Compound	Functional	Remark	Ideal work of separation (W$_{sep}$) [J/m2]
Ga$_2$O$_3$(11$\bar{2}$0) (corundum type)–CuAu(101) interface	ML-r²SCAN+rVV10	this method failed a lab check	1.05
wurtzite-type ZnO(10$\bar{1}$0)–Ca(111) interface	ML-r²SCAN+rVV10	this method failed a lab check	2.00
MnP-type NiGe(011)–Ir(111) interface	ML-r²SCAN+rVV10	this method failed a lab check	3.14
B-terminated aluminium diboride-type TiB$_2$(0001)–Pd(111) interface	ML-r²SCAN+rVV10	this method failed a lab check	4.51
ilmenite-type ZnTiO$_3$(0001)–V(110) interface	ML-r²SCAN+rVV10	this method failed a lab check	2.35
Mg-terminated aluminium diboride-type MgB$_2$(0001)–TiAl(101) interface	ML-r²SCAN+rVV10	this method failed a lab check	2.57
K2NiF4-type Sr$_2$TiO$_4$(001)–Zr(0001) interface	ML-r²SCAN+rVV10	this method failed a lab check	1.66
B-terminated aluminium diboride-type TaB$_2$(0001)–W(110) interface	ML-r²SCAN+rVV10	this method failed a lab check	5.20
rutile-type SnO$_2$(101)–Cu(111) interface	ML-r²SCAN+rVV10	this method failed a lab check	1.75
La(111) on RuO2(110) (rutile structure)	ML-r²SCAN+rVV10	this method failed a lab check	4.70
zircon-type YVO$_4$(100)–Bi(0001) interface	ML-r²SCAN+rVV10	this method failed a lab check	0.33
zircon-type YVO$_4$(110)–Au(001) interface	ML-r²SCAN+rVV10	this method failed a lab check	0.54
V(110) on HfN(001) (rock salt structure)	ML-r²SCAN+rVV10	this method failed a lab check	3.55
CrB-type TaB(111)–Pt(111) interface	ML-r²SCAN+rVV10	this method failed a lab check	5.00
MoN-terminated δ-MoN-type MoN(11$\bar{2}$0)–Cr(110) interface	ML-r²SCAN+rVV10	this method failed a lab check	4.09
Si-terminated caesium chloride-type RuSi(111)–Ag(001) interface	ML-r²SCAN+rVV10	this method failed a lab check	2.21
X1 oxyorthosilicate-type La$_2$SiO$_5$(100)–Pb(001) interface	ML-r²SCAN+rVV10	this method failed a lab check	0.53
Pt(111) on VSi2(0001) (C40 structure)	ML-r²SCAN+rVV10	this method failed a lab check	4.79
fluorite-type CoSi$_2$(111)–Ta(110) interface	ML-r²SCAN+rVV10	this method failed a lab check	4.54
Tl(0001) on LiYF4(101) (scheelite structure)	ML-r²SCAN+rVV10	this method failed a lab check	0.28
TiSi$_2$(010) (C49 type)–NiAl(110) interface	ML-r²SCAN+rVV10	this method failed a lab check	2.85
rock salt-type TiC(110)–Pt(001) interface	ML-r²SCAN+rVV10	this method failed a lab check	5.03
Pt(001) on ZnWO4(010) (wolframite structure)	ML-r²SCAN+rVV10	this method failed a lab check	0.91
Si-terminated 312 MAX-type Ti$_3$SiC$_2$(0001)–Au(111) interface	ML-r²SCAN+rVV10	this method failed a lab check	2.61
rock salt-type ZrN(110)–Cd(0001) interface	ML-r²SCAN+rVV10	this method failed a lab check	1.95
Ir(001) on C-ended Ti3AlC(111) (antiperovskite structure)	ML-r²SCAN+rVV10	this method failed a lab check	5.92
Al-terminated γ-LiAlO2-type LiAlO$_2$(101)–Pt(001) interface	ML-r²SCAN+rVV10	this method failed a lab check	1.62
orthorhombic perovskite-type LaScO$_3$(001)–Cu$_3$Au(111) interface	ML-r²SCAN+rVV10	this method failed a lab check	1.13
anti-rutile-type Ti$_2$N(111)–Cd(0001) interface	ML-r²SCAN+rVV10	this method failed a lab check	1.70
fluorite-type CeO$_2$(111)–Al(111) interface	ML-r²SCAN+rVV10	this method failed a lab check	1.73
γ-LiAlO2-type LiAlO$_2$(100)–CuZn(110) interface	ML-r²SCAN+rVV10	this method failed a lab check	0.45
scheelite-type BaWO$_4$(001)–Pt(111) interface	ML-r²SCAN+rVV10	this method failed a lab check	0.69